Q: What does ML-HSE06 + spin-orbit coupling give for the interface of In₀.₁₈₇₅Al₀.₇₅Ga₀.₀₆₂₅As with InGaAs (18.75% In) on GaAs(110) (remark: this method failed a lab check)?
A: The valence band offset Ev(In₀.₁₈₇₅Al₀.₇₅Ga₀.₀₆₂₅As) − Ev(In₀.₁₈₇₅Ga₀.₈₁₂₅As) is -0.42 eV.

Task: estimate the ML-HSE06 + spin-orbit coupling result for Zn0.5625Mg0.4375Se0.0625Te0.9375/Hg0.6875Cd0.3125Te on CdTe(001) (remark: this method failed a lab check).
Answer: valence band offset Ev(Zn₀.₅₆₂₅Mg₀.₄₃₇₅Se₀.₀₆₂₅Te₀.₉₃₇₅) − Ev(Hg₀.₆₈₇₅Cd₀.₃₁₂₅Te) -0.50 eV